{"compound": "zirconium(IV) oxide(001) surface", "space_group": "Pnma", "method": "ML-r²SCAN", "ionization potential (IP) [eV]": 7.53}
{"compound": "Fe1 Mo1 O6 Se1(001) surface", "space_group": "P2_12_12", "method": "ML-r2SCAN+U+rVV10", "ionization potential (IP) [eV]": 7.21}
{"compound": "As2 Ca15 Mg6 Sb4 Te12(102) surface", "space_group": "C2/m", "method": "ML-r2SCAN+rVV10", "ionization potential (IP) [eV]": 4.18}
{"compound": "KCu2AsO4", "space_group": "I-4", "system": "(100) surface", "method": "ML-r2SCAN+rVV10", "ionization potential (IP) [eV]": 4.36}
{"compound": "Ba1 N2 Zr1(001) surface", "space_group": "P4/nmm", "method": "ML-r²SCAN", "ionization potential (IP) [eV]": 2.21}
{"compound": "KTaCr2O6", "space_group": "P-3m1", "system": "(10-10) surface", "method": "ML-r²SCAN", "ionization potential (IP) [eV]": 3.84}
{"compound": "K2Pb(OH)6", "space_group": "R-3", "system": "(0001) surface", "method": "ML-r²SCAN", "ionization potential (IP) [eV]": 5.37}
{"compound": "Al7YO12", "space_group": "P-1", "system": "(110) surface", "method": "ML-r²SCAN", "ionization potential (IP) [eV]": 6.64}
{"compound": "Ba2 Br2 Te1(20-25) surface", "space_group": "R-3m", "method": "ML-r2SCAN+rVV10", "ionization potential (IP) [eV]": 5.19}
{"compound": "La1 Nb2 Rb1 S7(110) surface", "space_group": "P4/mmm", "method": "ML-r²SCAN", "ionization potential (IP) [eV]": 5.38}
{"compound": "In(NO3)2·2H2O", "space_group": "P21/c", "system": "(100) surface", "method": "ML-r2SCAN+U+rVV10", "ionization potential (IP) [eV]": 7.70}
{"compound": "La1 O8 Rb3 V2(10-11) surface", "space_group": "P-3m1", "method": "ML-r²SCAN", "ionization potential (IP) [eV]": 5.12}
{"compound": "YBO3", "space_group": "R-3c", "system": "(01-12) surface", "method": "ML-r²SCAN", "ionization potential (IP) [eV]": 6.89}
{"compound": "As3 Li1 O9 Pb1(010) surface", "space_group": "P-1", "method": "ML-r2SCAN+rVV10", "ionization potential (IP) [eV]": 7.54}
{"compound": "C9H11BrN2O3(010) surface", "space_group": "P-1", "method": "ML-r2SCAN+rVV10", "ionization potential (IP) [eV]": 5.58}
{"compound": "Ca1 Cd1 Mg3 P10(11-1) surface", "space_group": "P2_1/m", "method": "ML-PBEsol", "ionization potential (IP) [eV]": 4.44}
{"compound": "Mn1 O4 U1(100) surface", "space_group": "I4_1md", "method": "ML-r2SCAN+U", "ionization potential (IP) [eV]": 5.67}
{"compound": "Cd1 Mg1 P4 Sn2(110) surface", "space_group": "I-4", "method": "ML-r²SCAN", "ionization potential (IP) [eV]": 5.56}
{"compound": "Al1 Cu3 Li1 O6 Sb1(0001) surface", "space_group": "P-6c2", "method": "ML-r²SCAN", "ionization potential (IP) [eV]": 3.80}
{"compound": "Ca7 In2 O10(103) surface", "space_group": "P-1", "method": "ML-r²SCAN", "ionization potential (IP) [eV]": 4.52}
{"compound": "Mg2 Se1 Te1(11-20) surface", "space_group": "R3m", "method": "ML-r2SCAN+rVV10", "ionization potential (IP) [eV]": 5.98}
{"compound": "Al1 Be1 La3 S7(11-20) surface", "space_group": "P6_3", "method": "ML-r²SCAN", "ionization potential (IP) [eV]": 4.53}
{"compound": "Al2 Mg2 S2 Se3(0001) surface", "space_group": "P-3m1", "method": "ML-r2SCAN+rVV10", "ionization potential (IP) [eV]": 5.30}
{"compound": "CsLaCd2Te2Se2", "space_group": "R-3m", "system": "(01-12) surface", "method": "ML-r2SCAN+rVV10", "ionization potential (IP) [eV]": 4.84}
{"compound": "dysprosium orthovanadate(100) surface", "space_group": "I4_1/amd", "method": "ML-r2SCAN+rVV10", "remark": "4f levels left out", "ionization potential (IP) [eV]": 7.63}
{"compound": "Al1 Ge1 Nd1 O6 Sr1(01-12) surface", "space_group": "R3", "method": "ML-r²SCAN", "remark": "4f levels left out", "ionization potential (IP) [eV]": 5.42}
{"compound": "Ga1 P1 S1 Zn1(11-20) surface", "space_group": "R3m", "method": "ML-r2SCAN+rVV10", "ionization potential (IP) [eV]": 5.86}
{"compound": "Zn3BeSe4", "space_group": "I-42m", "system": "(101) surface", "method": "ML-r²SCAN", "ionization potential (IP) [eV]": 6.01}
{"compound": "Ba9 Ca3 N12 Y4(20-21) surface", "space_group": "P3", "method": "ML-r²SCAN", "ionization potential (IP) [eV]": 1.81}
{"compound": "Mg2 S8 Sn3(110) surface", "space_group": "P2_13", "method": "ML-r2SCAN+rVV10", "ionization potential (IP) [eV]": 6.32}
{"compound": "Au3 Ga1 O56 Sb20(1-20) surface", "space_group": "P-1", "method": "ML-r2SCAN+rVV10", "ionization potential (IP) [eV]": 7.37}
{"compound": "Ba1 Ca3 Hf3 O12 Zr1(100) surface", "space_group": "P4_1", "method": "ML-r²SCAN", "ionization potential (IP) [eV]": 4.97}